Machine-learning estimates, not calculations

bcc Mo(110) deposited on cubic CdSe(100)
functional: ML-r2SCAN+rVV10
remark: this method failed a lab check: work of separation
ideal work of separation (W_sep): 2.4 J m⁻²

orthorhombic Pt2Ge3(100) deposited on hexagonal Nb3S4(10-10)
functional: ML-r2SCAN+rVV10
ideal work of separation (W_sep): 1.8 J m⁻²

P63/mmc Ti2GaN(0001) on P21/c Bi2O3(010)
functional: ML-r2SCAN+rVV10
remark: this method failed a lab check: work of separation
ideal work of separation (W_sep): 2.2 J m⁻²

face-centered cubic Ni(111) deposited on cubic LuRh2(100)
functional: ML-r2SCAN+rVV10
ideal work of separation (W_sep): 3.5 J m⁻²

cubic Ir(111) deposited on monoclinic LaTaO4(001)
functional: ML-r2SCAN+rVV10
remark: this method failed a lab check: work of separation
ideal work of separation (W_sep): 1.1 J m⁻²

tetragonal CoPt(001) deposited on hexagonal ZnO(0001)B
functional: ML-r2SCAN+rVV10
remark: this method failed a lab check: work of separation
ideal work of separation (W_sep): 2.5 J m⁻²

Sc(0001)/Sr2TiO4(001) stack
functional: ML-r2SCAN+rVV10
remark: this method failed a lab check: a work of adhesion's change between two substrates
separation work: 1.7 J m⁻²

Pmmn Cu3Ge(100) on Pm-3m LaZn(111)
functional: ML-r2SCAN+rVV10
ideal work of separation (W_sep): 2.2 J m⁻²

orthorhombic Ti9Se2(010) deposited on rhombohedral B(01-12)
functional: ML-r2SCAN+rVV10
remark: this method failed a lab check: work of separation
ideal work of separation (W_sep): 3.2 J m⁻²

cubic VN(100) deposited on cubic PdCu3(100)
functional: ML-r2SCAN+rVV10
ideal work of separation (W_sep): 2 J m⁻²

AuCu3-type TmIn3(110) deposited on tetragonal Mo3B2(100)
functional: ML-r2SCAN+rVV10
ideal work of separation (W_sep): 3.2 J m⁻²

Pd(111)/HfN(001) stack
functional: ML-r2SCAN+rVV10
remark: this method has passed no lab check, and failed one on pairs that react
separation work: 4.2 J m⁻²

Sn(100)/Ti-terminated TiB2(0001) stack
functional: ML-r2SCAN+rVV10
remark: this method has passed no lab check, and failed one on pairs that react
separation work: 3.6 J m⁻²

C2/c Ta6S(10-1) on P4/nmm LaCuOSe(101)
functional: ML-r2SCAN+rVV10
remark: this method failed a lab check: work of separation
ideal work of separation (W_sep): 2 J m⁻²

hexagonal GdInO3(11-20) deposited on orthorhombic CuSbS2(001)
functional: ML-r2SCAN+rVV10
ideal work of separation (W_sep): 0.9 J m⁻²

P21/c NdSe2(100) on Fd-3m CoAl2O4(100)
functional: ML-r2SCAN+rVV10
ideal work of separation (W_sep): 1.6 J m⁻²

fcc Pt(110) deposited on tetragonal CsAgO(110)
functional: ML-r2SCAN+rVV10
remark: this method failed a lab check: work of separation
ideal work of separation (W_sep): 1.1 J m⁻²

rock-salt GdSb(100) deposited on hexagonal Ru(0001)
functional: ML-r2SCAN+rVV10
ideal work of separation (W_sep): 2.9 J m⁻²

P63/mmc TiSe(10-10) on P21/m Nb2Se3(10-1)
functional: ML-r2SCAN+rVV10
ideal work of separation (W_sep): 0.4 J m⁻²

fcc Pt(111) deposited on cubic Ar(100)
functional: ML-r2SCAN+rVV10
remark: this method failed a lab check: work of separation
ideal work of separation (W_sep): 0.2 J m⁻²

tetragonal Ti5Se4(110) deposited on fcc Au(100)
functional: ML-r2SCAN+rVV10
ideal work of separation (W_sep): 1.4 J m⁻²

Ccce AuSn4(010) on I4/mcm Hf2Si(001)
functional: ML-r2SCAN+rVV10
ideal work of separation (W_sep): 3.2 J m⁻²

tetragonal CdGeAs2(100) deposited on orthorhombic Ba3P4(110)
functional: ML-r2SCAN+rVV10
ideal work of separation (W_sep): 1 J m⁻²

C2/c Cu6Sn5(100) on P21/m HfTe3(001)
functional: ML-r2SCAN+rVV10
ideal work of separation (W_sep): 0.7 J m⁻²

tetragonal AlGaAs2(100) [zincblende (110)] deposited on cubic AlP(110)
functional: ML-r2SCAN+rVV10
ideal work of separation (W_sep): 2.2 J m⁻²

cubic Laves phase HfMo2(110) deposited on monoclinic Y2MoO6(010)
functional: ML-r2SCAN+rVV10
remark: this method failed a lab check: work of separation
ideal work of separation (W_sep): 3.1 J m⁻²

orthorhombic Ca3SiO(001) deposited on spinel Ag2MoO4(110)
functional: ML-r2SCAN+rVV10
ideal work of separation (W_sep): 2.3 J m⁻²

β-YSF(0001) deposited on trigonal MgI2(0001)
functional: ML-r2SCAN+rVV10
ideal work of separation (W_sep): 0.3 J m⁻²

C15 MgCu2(110) deposited on cubic HfRu(110)
functional: ML-r2SCAN+rVV10
ideal work of separation (W_sep): 3.3 J m⁻²

Fm-3m InTe(111) on Pm-3m Sr3SnO(100)
functional: ML-r2SCAN+rVV10
ideal work of separation (W_sep): 1.6 J m⁻²

hexagonal SrIn2P2(0001) deposited on tetragonal SrWO4(101)
functional: ML-r2SCAN+rVV10
ideal work of separation (W_sep): 0.6 J m⁻²

β-Mg2Si(110) deposited on orthorhombic Rb2ZnCl4(010)
functional: ML-r2SCAN+rVV10
ideal work of separation (W_sep): 0.6 J m⁻²